Sr₂HfVO₆ (I4/mmm)
functional: ML-r2SCAN+U
distance to the next conduction band of its spin: 0.13 eV

Ra₃Ir₂O₉ (R-3c)
functional: ML-r2SCAN meta-GGA
electron Frohlich coupling: 6.0

In₂N (P3m1)
functional: ML-DFT-LDA
states at Fermi level: 0.239 per eV per atom

Rb₃Sc₂Br₉ (R-3c), T = 300 K
functional: ML-r2SCAN+rVV10
median lifetime (heat carriers): 1.97 ps

Co6Ca5Si (I4/mmm)
functional: ML-r2SCAN meta-GGA
vibrational free energy (600 K): -151 meV/atom

LaTiIrV (P4mm)
functional: ML-r2SCAN meta-GGA
wavelength (dip in reflectance): 438 nm

Mn2RhGe (I-4m2)
functional: ML-r2SCAN meta-GGA
elastic constant (C44): 80.5 GPa

Na₃K₃Lu₄S₉ (R3m)
functional: ML-HSE06, of the electrons alone, at long wavelengths
refractive index: 2.06

Ni₉AgZn₂ (P4/mmm)
functional: ML-r2SCAN meta-GGA
mean interband ε2 from 800 to 2500 nm: 48.6

CoGa₇As₁₆ (R-3)
functional: ML-r2SCAN meta-GGA
volume: 21.4 Å³/atom

YRh₂Zn (P4/mmm)
functional: ML-r2SCAN meta-GGA
interband ε2 (0.5 eV): 23.6

C₇Na₄Ag₂O₆S (P-1)
functional: ML-r2SCAN+rVV10
elastic constant (C12): 24 GPa

Bi₃InTe₆ (Cmc2₁)
functional: ML-r2SCAN + spin-orbit coupling
valence spin splitting: 66.54 meV

Cs₄HgCdSn₂ (P-1)
functional: ML-r2SCAN+rVV10
vibrational free energy (298 K): -100 meV/atom

AlSn₂NbO₆ (R3)
functional: ML-DD-r2SCANH with spin-orbit coupling
excess of the least direct gap over the band gap by DD-r2SCANH: 0.401 eV

Sc₃Al (Immm)
functional: ML-r2SCAN meta-GGA
states at Fermi level: 0.92 per eV per atom